ZrNaRbO₃ (space group C2/c) was studied in ML-r2SCAN meta-GGA, where its widest phonon gap equals 18 cm-1.
Within ML-r2SCAN meta-GGA, Sn₃Rb₂Fr₄Cl₁₂F₆ (space group Cc) is found to have a widest phonon gap of 100 cm-1.
TiRa₄O₆ (space group R3̄c) was studied in ML-r2SCAN meta-GGA, where its widest phonon gap equals 20 cm-1.
Mo₃Ca₂O₈ (space group P1̄) was studied in ML-r2SCAN+U, where its widest phonon gap equals 8 cm-1.
Within ML-r2SCAN+rVV10, HgRb₄P₂ (space group R3̄m) is found to have a widest phonon gap of 151 cm-1.
Within ML-r2SCAN+U, BiNi₂BV₂O₁₀ (space group P2₁/m) is found to have a widest phonon gap of 108 cm-1.
Within ML-r2SCAN meta-GGA, Sc₄C₃N (space group R3̄m) is found to have a widest phonon gap of 20 cm-1.
Within ML-r2SCAN meta-GGA, CePO₄ (space group I4₁/a) is found to have a widest phonon gap of 289 cm-1.
Within ML-r2SCAN+U, WCrBa₂O₆ (space group I4/mmm) is found to have a widest phonon gap of 78 cm-1.
Within ML-r2SCAN+rVV10, Sc₂La₂B₆S₁₅ (space group P1̄) is found to have a widest phonon gap of 173 cm-1.
NiGeS3 (space group C2/c) was studied in ML-r2SCAN+rVV10, where its widest phonon gap equals 26 cm-1.
MnISbO₆ (space group Cm) was studied in ML-r2SCAN+U, where its widest phonon gap equals 49 cm-1.
Within ML-r2SCAN meta-GGA, AlIn3Cu9Ag3 (space group Pm-3m) is found to have a widest phonon gap of 26 cm-1.
MnNaAsO₄ (space group Pnma) was studied in ML-r2SCAN+U, where its widest phonon gap equals 250 cm-1.
Within ML-r2SCAN meta-GGA, SnHfBa₂S₆ (space group Fm3̄m) is found to have a widest phonon gap of 58 cm-1.
Within ML-r2SCAN+rVV10, Al₂SrBa₂P₄ (space group C2/m) is found to have a widest phonon gap of 24 cm-1.